Machine-learning estimates, not calculations

We ran surrogate r2SCAN+rVV10 on TbHg(100) deposited on zinc-blende BN(110) (remark: this method failed a lab check: work of separation) and found that its work of separation is 2.28 J/m². When P63/mmc Ti2AlN(0001) on P-3m1 Ba5Nb4O15(0001) is calculated with surrogate r2SCAN+rVV10 (remark: this method failed a lab check: work of separation), the work of separation is 1.78 J/m². When Pm-3m CoGa(110) on Pm-3m TaIr3(111) is calculated with surrogate r2SCAN+rVV10, the work of separation is 4.11 J/m². We ran surrogate r2SCAN+rVV10 on anti-anatase-type Mo2N(100) with a Ce(001) overlayer (remark: this method has passed no lab check, and failed one on pairs that react) and found that its work of separation is 3.24 J/m².